Approximate values: calculated results with some random noise added.

Using approximate hybrid DFT (HSE06), we find that the metastable transition level below conduction band (+1/0) for O on N's site next to a vacancy of N in BN (F-43m) (remark: O_N–v_N can rearrange into a lower defect) is about 2.60 eV.
[approximate hybrid DFT (HSE06)] The transition level below conduction band (+1/0) for La on Al's site next to Ti on Al's site in alpha-Al2O3 (R-3c) is about 3.56 eV.
Result for the carbon–boron complex (CN–BAl) in w-AlN, approximate DFT (r2SCAN) level, metastable transition level above valence band (+1/0): 1.1 eV.
The approximate HSE06+SOC result for the hole barrier from the first layer into the second of InxAl1−xAs (x = 0.8125)/In0.3125Ga0.6875As0.875Sb0.125, strained to InP (001) is -0.15 eV.
Modelling a Bi2Se3(0001)/LaOS(110) heterostructure with approximate r2SCAN+rVV10 with HSE06 band edges, one finds that the conduction offset (film less substrate) is about -3.66 eV.
In the case of Tl replacing Ge or Si at the interface between Ge and the Si(110) substrate (0.8·10¹⁴ at./cm²), the segregation energy (from the interior of Si) from approximate DFT (r2SCAN) is about -0.3 eV.
Applied to GaN/Al0.4375Ga0.5625N on GaN(0001) (remark: this method failed a lab check: barrier for holes), approximate HSE06+SOC gives the hole barrier from the first layer into the second as 0.1 eV.
Turning to the gallium–gallium complex (GaAl–GaAl) in θ-Al2O3 (C2/m, no. 12), the approximate hybrid DFT (HSE06) binding energy (positive if they attract) (Fermi level at mid-gap) amounts to about -0.14 eV.
The approximate dielectric-dependent hybrid+SOC data give the hole barrier from the first layer into the second for LaAlxLu1−xO3 (x = 0.25)/BaxPb1−xHfO3 (x = 0.5), strained to LaInO3 (001) as -0.1 eV.
In the case of the silicon–carbon complex (SiZr–CO) in baddeleyite (ZrO2), the binding energy (positive if they attract) (Fermi level at mid-gap) from approximate hybrid DFT (HSE06) is about 2.82 eV.
Based on approximate DFT (r2SCAN), the segregation energy (from the interior of Si0.75Ge0.25) for F in an interfacial interstitial site of the Si0.75Ge0.25/Si(001) heterostructure (0.84·10¹⁴ at./cm²) (remark: the alloy is an ordered stand-in) is estimated at about -0.02 eV.
What does approximate r2SCAN+rVV10 give for the unrelaxed work of separation of HfS2 monolayer contacted by RuAl(110) (remark: the sheet didn't stay whole)? 2.0 J/m².
Modelling a MgS(100)/InSe(0001) [P-6m2] heterostructure with approximate r2SCAN+rVV10 with HSE06 band edges, one finds that the valence offset (film less substrate) is -0.32 eV.
Within the approximate r2SCAN+rVV10 with HSE06 band edges approximation, the conduction offset (film less substrate) for a MgTe2O5(110)/InGaO3(0001) heterostructure takes the value 1.85 eV.
What does approximate PBE0 give for the transition level above valence band (+2/+1) of Al vacancy in α-Al2O3 (R-3c) (remark: v_Al(+2) can rearrange into a lower defect; the host may rearrange around v_Al(+2); the host may rearrange around v_Al(+1); v_Al can rearrange into a lower defect)? 0.74 eV.
The entry for the lanthanum–aluminum complex (LaSr–AlTi) in tetragonal SrTiO3 (remark: sensitive to the host's soft mode; the perfect host can distort, which the reference lacks) records the approximate DFT (r2SCAN) binding energy (positive if they attract) (Al_Ti(-1) + La_Sr(+1) → Al_Ti–La_Sr(0)) as about -0.06 eV.
